Estimated by a model fitted to DFT

According to ML-predicted r²SCAN+rVV10, Nb₂GaC(0001) (P6₃/mmc) grown on CoSn₂(100) (I4/mcm) has a work of separation W_sep of 3.03 J m-2. According to ML-predicted r²SCAN+rVV10, BaGeF₆(011̄2) (R3̄m) grown on GeO₂(101̄1) (P3₁21) has a work of separation W_sep of 1.01 J m-2. According to ML-predicted r²SCAN+rVV10, NiSb(0001) (P6₃/mmc) grown on Zr₃O(101̄1) (R3̄c) has a work of separation W_sep of 4.01 J m-2. According to ML-predicted r²SCAN+rVV10, Pm-3m TmTl(110) on R-3m KPrS2(10-14) (remark: this method failed a lab check: work of separation) has a work of separation W_sep of 0.82 J m-2. At the ML-predicted r²SCAN+rVV10 level, Mg(101̄1) (P6₃/mmc) grown on CoSi(100) (P2₁3) shows a work of separation W_sep of 2.36 J m-2. At the ML-predicted r²SCAN+rVV10 level, PdTe(101̄0) (P6₃/mmc) grown on CdGeAs₂(110) (I4̄2d) (remark: this method failed a lab check: work of separation) shows a work of separation W_sep of 0.98 J m-2. According to ML-predicted r²SCAN+rVV10, NbPd₃(112) (I4/mmm) grown on MgB₉N(0001) (R3̄m) (remark: this method failed a lab check: work of separation) has a work of separation W_sep of 3.89 J m-2. At the ML-predicted r²SCAN+rVV10 level, Mo(100) (Im3̄m) grown on VIr₃(111) (Pm3̄m) shows a work of separation W_sep of 5.2 J m-2.